Estimates, from a fitted model

# ML-estimated band gap [eV]
Br3CrO9 | 2.54
Ca0.14Sr0.86TiGeO5 | 3.51
Ag₂Ba₃Ge₂S₈ | 2.72
Zn₀.₂₇Mg₀.₇₃Ga₂O₄ | 5.05
CuIn₀.₈Al₀.₂Te₂ | 1.16
InS₃Si | 2.43
Sr3LiGa4Fe3O14 | 2.44
Br₈Pb₂Si | 3.23
Na₀.₂₈K₀.₇₂Ag₂PS₄ | 2.91
Cs2Zn3In4GeS12 | 3.09
As₃LaMg₃ | 0.88
CdNa₂O₄Sn | 3.47
Tl₁.₇₅K₀.₂₅InAlSe₄ | 1.82
AuFSSr | 2.22
Br₈FeRh₂ | 1.83
K₂MgO₆Se₂ [R3̄m] | 5.39